Estimates, from a fitted model

Columns: ML-estimated shear modulus [gigapascals]; ML-estimated Debye temperature [K]; ML-estimated heat conductivity [W/mK]; ML-estimated melting point [kelvins]; ML-estimated bulk modulus [gigapascals]
Zr$_{2}$AlC$_{0.45}$N$_{0.55}$ is 100 526 21.7 2300 140
YbAl10Ni14Rh3 is 72 404 25.8 1600 170
Cr$_{4}$B is 159 699 11.6 2000 220
Mn$_{2}$Ga$_{2}$N is 62 389 10.4 1100 100
BSbMo is 110 453 27.6 1800 160
MoGa0.03C0.977 is 197 714 47.7 2700 330
NbCr2PO8 is 79 590 4.07 1900 120
Fe2.925Ca0.081Mg0.069Al1.9Si2.95Ti0.05O12 is 94 713 4.25 1700 180